compound, symmetry, theory, static k value
MoNdBa2Se6, "P-1, triclinic", ML-r²SCAN+U and HSE06, 27.7
ZnPrAsTe, "R-3m, rhombohedral", ML-r2SCAN, 19.2
Ni5V2Mg4O17, "P1, triclinic", ML-r²SCAN+U and HSE06, 11.1
TaLuO4, "C2/c, monoclinic", ML-r2SCAN, 19.0